Estimates, from a fitted model

For each compound: ML-estimated bandgap [eV]; ML-estimated average atomic volume [Å³/atom]; ML-estimated melting point [K]
CrNa2Se2O8 is 2.94, 13.2, 1000
AlCl2O3RbZn2 is 6.04, 21, 1200
Cs2RbYI6 is 3.85, 49, 960
CeSeF is 2.07, 20, 2000
Cs3Sb1.38Bi0.62Br9 is 2.41, 38, 940
Bi2InS4F (C2/m, monoclinic) is 1.38, 22, 1100
Na0.95Ag0.05Nd2CuSe4 is 1.67, 25, 1400
La4Si3S6O6 is 4.22, 18.3, 1700
EuRbGeS4 is 1.74, 26, 1100
CsAuTe3 is 0.88, 37, 880
Rb2CaSi2O6 is 6.65, 15.3, 1500
Bi2NiO4 is 2.48, 14.7, 1300
NbTlTe3 (Pnma, orthorhombic) is 0.20, 30, 1100
MgErCsI6 is 3.89, 43, 940
Sn0.03Pb1.97O (Pn-3m, cubic) is 0.93, 23, 840
Ba3Sn1.16Sb1.84Se8 is 1.14, 30, 1200